| compound | symmetry | case | functional | remark | result |
|---|---|---|---|---|---|
| cubic Cs4HF3 | Pm-3m | (210) surface | ML-r²SCAN | - | surface formation energy 0.2 J/m2 |
| trigonal ZrLiTe2 | P-3m1 | (01-12) surface | ML-r²SCAN | - | WF 3.8 eV |
| trigonal Al2B3As2P4C | P3m1 | point defect V_{C}⁰, under carbon-rich conditions | ML-r²SCAN | - | formation energy E_f 2.0 eV |
| orthorhombic SnBi2ZnO8 | Cmmm | - | ML-r²SCAN | - | ΔHf -1.2 eV per atom |
| rhombohedral Rh3CrCo2S8 | R-3m | (01-12) surface | ML-r²SCAN+rVV10 | - | surface formation energy 1.2 J/m2 |
| Cu3Au(111) on LiYF4(101) | - | - | ML-r²SCAN+rVV10 with HSE06 band edges | - | ΦBn 4.4 eV |
| MgS–MgSSe (Se content 43.75%) heterointerface grown on GaAs(110) | - | - | ML-HSE06 + SOC | this method failed a lab check | CBM of MgS0.5625Se0.4375 relative to MgS -0.1 eV |
| SiO2/HfO2 (amorphous, oxide dipole layer with Bi/La = 50/50) | - | - | ML-r²SCAN | a learned potential made the glass; this method failed a lab check; the HfO2 is largely crystalline | Vt shift -0.71 V |
| cubic BaTe(100) with a hexagonal YB2(11-20) overlayer | - | - | ML-r²SCAN+rVV10 with HSE06 band edges | this method failed a lab check | ΦBn 0.3 eV |
| tetragonal SnO2(110)/orthorhombic antiperovskite Ba3GeO(010) heterointerface | - | - | ML-r²SCAN+rVV10 with HSE06 band edges | - | VBM of SnO2 relative to Ba3GeO -3.4 eV |
| Al0.8125Ga0.1875As/GaAs on Ge(001) | - | - | ML-HSE06 + SOC | this method failed a lab check | CBM of GaAs relative to Al0.8125Ga0.1875As -0.2 eV |
| tetragonal Al4Au3Sr2Ge | P-4m2 | - | ML-r²SCAN | - | ΔHf -0.6 eV per atom |